None of the values below was calculated or measured; each is a machine-learned estimate of what the named method would yield. Some random noise has been added.

For the interface between Bi(0001) and Mo₂N(100) (anti-anatase type) containing 13.4 atoms/nm² of chlorine (remark: this method has passed no lab check, and failed one on pairs that react), the impurity-modified work of separation expected from ML-predicted r²SCAN+rVV10 is 1.4 J/m².
What does ML-predicted r²SCAN give for the segregation energy per dopant atom of the cobalt interstitial at the boundary between Si(110) and a film of Nb (remark: an idealized interface)? -3.0 eV.
Going by ML-predicted HSE06, the association energy (neutral defects, positive = bound) for Ag on Al's site next to interstitial Cr in α-Al2O3 (R-3c) should be about 6.6 eV.
[ML-predicted r²SCAN+rVV10] The work of adhesion (energy per area to part the interface into relaxed surfaces, leaving the impurity where the energy is lower) for Pb(001) on N-terminated Ti₃AlN(001) (antiperovskite type) with an amount of boron equivalent to 1.64 ML trapped beneath the film (remark: this method has passed no lab check, and failed one on pairs that react) is 1.55 J/m².
For the relaxed film-substrate work of separation for the Cu(111)/Ta-terminated TaN(0001) (tungsten carbide structure) stack with 5.8 atoms of chlorine per square nanometre between the layers (remark: not checked against measurements), the ML-predicted r²SCAN value is 0.2 J/m².
In ML-predicted r²SCAN, the dopant segregation energy (best interface site relative to the semiconductor interior, negative if the interface is preferred) associated with substitutional carbon at the plane of contact between PdGa and Si(100) (remark: an idealized interface) is -0.2 eV.
According to ML-predicted r²SCAN, the relaxed interfacial work of separation for a film of Sn(100) on HfO₂(001) (baddeleyite structure) with fluorine at a coverage of 1/3 ML at the interface (remark: not checked against measurements) equals about 1.30 J/m².
The ML-predicted HSE06 functional places the trap binding energy (last interstitial only, all species neutral, positive if trapped) for diamond cubic Si containing a single zirconium interstitial attached to a dopant-vacancy complex of composition Ge2V at 3.39 eV.
Here the E$_b$ for neutral pair from neutral constituents (energy released on pairing) for interstitial Co next to interstitial H in Si2N2O (Cmc21) is given by ML-predicted HSE06 as about 2.1 eV.
This section concerns the Fe_i defect at the plane of contact between Cd (hcp) and Si(100) (remark: an idealized interface), whose interfacial segregation energy in ML-predicted r²SCAN is about 0.0 eV.
For the relaxed interfacial work of separation of Ce(111) in contact with MoB(110) (α-MoB type) across an interface containing 5.4e14 atoms/cm² of oxygen (remark: this method has passed no lab check, and failed one on pairs that react), ML-predicted r²SCAN+rVV10 yields about 2.2 J/m².
